Estimates for ideal, clean interfaces

Compound & Functional & Remark & W$_{sep}$ [J m⁻²] \\
\hline
Cu(001) bonded to Si-ended La$_2$SiO$_5$(010) (X1 oxyorthosilicate type) & estimated r2SCAN+rVV10 & this method failed a lab check: a work of adhesion's change between two substrates & 0.92 \\
La(001) bonded to TiN(110) (rock salt type) & estimated r2SCAN+rVV10 & this method has passed no lab check, and failed one on pairs that react & 2.78 \\
tetragonal HfGeO$_4$(001)/cubic LiCl(100) interface & estimated r2SCAN+rVV10 & - & 1.04 \\
Pm-3m RuAl(110) on P63/mmc WSe2(0001) & estimated r2SCAN+rVV10 & this method failed a lab check: work of separation & 1.04 \\
monoclinic YTaO$_4$(001)/hexagonal YCuO$_2$(10$\bar{1}$0) interface & estimated r2SCAN+rVV10 & - & 1.21 \\
Na(110) bonded to YB-ended YB$_2$(11$\bar{2}$1) (aluminium diboride type) & estimated r2SCAN+rVV10 & this method has passed no lab check, and failed one on pairs that react & 0.94 \\
cubic ZrRu(111)/tetragonal CrO$_2$(101) interface & estimated r2SCAN+rVV10 & - & 3.87 \\
cubic Fe$_4$N(110)/orthorhombic ZrSi$_2$(001) interface & estimated r2SCAN+rVV10 & - & 3.28 \\
cubic LaRu$_2$(111)/tetragonal ZnSb$_2$O$_6$(101) interface & estimated r2SCAN+rVV10 & this method failed a lab check: work of separation & 3.02 \\
orthorhombic Hf$_3$AlN(010)/hexagonal Hf$_5$Si$_3$(10$\bar{1}$0) interface & estimated r2SCAN+rVV10 & - & 4.16 \\
hexagonal Hf$_5$Ge$_3$(10$\bar{1}$0)/tetragonal SrTiN$_2$(001) interface & estimated r2SCAN+rVV10 & this method failed a lab check: work of separation & 1.97 \\
I41/amd Mg2NF(001) on P63/mmc Al5C3N(0001) & estimated r2SCAN+rVV10 & - & 1.18 \\
cubic NiMnSb(110)/tetragonal Mo$_5$Si$_3$(110) interface & estimated r2SCAN+rVV10 & - & 3.12 \\
orthorhombic CaPtO$_3$(010)/orthorhombic Cu$_2$CdGeS$_4$(010) interface & estimated r2SCAN+rVV10 & - & 0.85 \\
cubic Nb$_3$Al$_2$C(110)/hexagonal Re(10$\bar{1}$1) interface & estimated r2SCAN+rVV10 & - & 4.79 \\
trigonal Er$_2$O$_2$Se(0001)/hexagonal LiNbO$_2$(0001) interface & estimated r2SCAN+rVV10 & - & 0.89 \\
orthorhombic Ti$_6$Ge$_5$(010)/cubic Cu$_3$VS$_4$(110) interface & estimated r2SCAN+rVV10 & this method failed a lab check: work of separation & 2.49 \\
tetragonal W$_5$Si$_3$(101)/cubic LuMg(110) interface & estimated r2SCAN+rVV10 & - & 3.33 \\
cubic AuZn(100)/cubic NaCl(110) interface & estimated r2SCAN+rVV10 & this method failed a lab check: work of separation & 0.5 \\
cubic PtIn$_2$(110)/tetragonal Mn$_2$Au(103) interface & estimated r2SCAN+rVV10 & - & 2.29 \\
P63mc MoN(10-10) on P4/mbm Hf3Si2(100) & estimated r2SCAN+rVV10 & - & 3.81 \\
cubic GaAs(110)/cubic SrPo(100) interface & estimated r2SCAN+rVV10 & - & 0.34 \\
cubic TiRu(100)/cubic TbHg(110) interface & estimated r2SCAN+rVV10 & - & 3.41 \\
tetragonal ZnSnP$_2$(110)/cubic Cu$_3$TaSe$_4$(110) interface & estimated r2SCAN+rVV10 & - & 0.84 \\